Predictions of a model fitted to DFT for real and hypothetical materials (not simulated directly)

Calculations on monolayer PtSe2 on PtTe with ML-r2SCAN+rVV10 with HSE06 band edges (remark: this method failed a lab check) yield an Ec − EF at the interface of 0.8 eV. With ML-DFT-r2SCAN, we obtain for LaIrCuAl5 [Imm2] a bulk modulus B0 of 102 GPa.